Properties predicted by machine learning (not simulated directly):

ML-r2SCAN+rVV10 predicts that R3m MoS2(0001) on Pnma LaLuO3(111) (remark: this method failed a lab check) has a W_sep of 0.5 J m⁻².
ML-r2SCAN+rVV10 predicts that bilayer VRhTe4 (remark: this method failed a lab check) has a work of separation W_sep of 0.42 J m⁻².
ML-HSE06 predicts that CrSiPO in P4/nmm has an estimated energy gap of 0.0 eV.
ML-r2SCAN gives La2BeSi2 in C2/m, No. 12 a formation energy of -0.6 eV/atom.
ML-HSE06 gives an Al_Ge center in GeSe2 in Fdd2, No. 43 (remark: further charges may be stable) an E(0/−) - E_VBM of 0.6 eV.
ML-r2SCAN predicts that HoWC2 in Pnma, No. 62 has a shear elastic modulus of 130 GPa.
ML-r2SCAN predicts that Pd6PH2 in P222_1, No. 17 has an estimated energy gap of 0.0 eV.
an ML model of the study of adsorption in HSE06 (starting from r2SCAN's structures) predicts that CaPd5Si(211) surface in P4/mmm, No. 123 has a HSE06 adsorption energy of O of 0.2 eV.
ML-RPBE predicts that Co2NiRh(116) surface in I4/mmm, No. 139 has a ΔE_OH* (RPBE) of -0.1 eV.
ML-HSE06+SOC gives the junction between AlxGa1−xAs (x = 0.3125) and In0.3125Al0.25Ga0.4375P, (110) orientation, at the in-plane lattice constant of GaAs (remark: this method failed a lab check) an Ev(Al0.3125Ga0.6875As) - Ev(In0.3125Al0.25Ga0.4375P) of 0.4 eV.
ML-r2SCAN gives non-crystalline ZrTiScHfOx (Zr:Ti:Sc:Hf = 48:24:18:10) (remark: a learned potential made the glass) a static dielectric constant of 24.
ML-r2SCAN gives O in the Mo matrix (T = 550 K) a ΔG_seg at grain boundaries of -2.7 eV.